Machine-learning estimates, not calculations

ML-estimated HSE06 predicts that Sn_C-F_i in cubic diamond (C) (remark: shallow levels aren't counted) has a trap depth Ec − Et (0/-1) of 4.3 eV. ML-HSE06 gives O_Si-C_i in alpha-quartz SiO2 (remark: shallow levels aren't counted) a trap depth Ec − Et (-1/-2) of 1.11 eV.